# Learned estimates of DFT results (not simulated directly)

When Pd3Mg2As2 in No. 12 is calculated with ML-DFT-r2SCAN, the Drude plasma frequency is 4.1 eV.
We ran ML-r2SCAN+rVV10 on P42/mnm CrO2(110) on P42/mnm TiO2(100) (remark: this method failed a lab check) and found that its work of separation W_sep is 1.9 J/m2.